A fitted model's guesses for possibly hypothetical materials:

When a Rh (111)/PbO (001) (litharge type) stack is calculated with ML-r2SCAN+rVV10 (remark: this method failed a lab check), the work of adhesion (at most twice the metal's surface energy) is 1.15 J/m².
We ran ML-r2SCAN on Ga2CuNi3Zr2 (space group #156) and found that its formation energy with spin-orbit coupling is -0.56 eV/atom.
We ran ML-HSE06 on Cs2Cd2Te2S (space group Pmna) and found that its estimated least direct gap with spin-orbit coupling is 2.38 eV.
When GaW5 (space group Cmcm) is calculated with ML-optB86b-vdW, the states at Fermi level is 0.451 per eV per atom.